Formula & Symmetry & Case & Theory & Remark & Result \\
\hline
Fm-3m GeTe(100) on R-3m BaTiF6(10-10) & - & - & ML-r²SCAN+rVV10 & this method failed a lab check & work of separation 0.20 J/m² \\
monolayer Bi2Se3 on WSi2(110) & - & - & ML-r²SCAN+rVV10 with HSE06 band edges & this method failed a lab check & electron barrier -0.74 eV \\
KS2O3 & Cc & N on O's site & ML-hybrid DFT (HSE06) & further charges may be stable & transition level above valence band (0/-1) 2.20 eV \\
Cu1 Ga3 Pr2(01-12) surface & P3m1 & - & ML-DFT (r2SCAN) & - & surface energy 1.12 J/m2 \\
1L-GeSe contacted by Bi(0001) & - & - & ML-r²SCAN+rVV10 & - & unrelaxed work of separation 0.40 J/m² \\
Ba2 O5 Sc2(110) surface & Ima2 & from the bulk band edges & ML-hybrid DFT (HSE06) & - & ionization potential 4.06 eV \\
SiGe(110) covered by Ca2N & - & - & ML-r²SCAN with HSE06 band edges & this method failed a lab check & electron barrier 0.75 eV \\
SiGe(110) covered by Ca2In & - & - & ML-DFT (r2SCAN) & - & interface energy -0.07 J/m² \\
Cr2 Si1 & I4/mcm & - & ML-DFT (r2SCAN) & - & plasma frequency 2.43 eV \\
a-Si-Al-O-N (cation ratio Si:Al = 70:30, N/(N+O) = 0.6) & - & - & ML-r²SCAN with HSE06's shift & a learned potential made the glass; this method failed a lab check & predicted Tauc gap 5.00 eV \\
Au1 Sn4 & Ccce & - & ML-DFT (r2SCAN) & - & resistivity at 300 K 34.5 μΩ cm \\
InP(110) covered by ZrRh3 & - & - & ML-DFT (r2SCAN) & - & interface energy -0.16 J/m² \\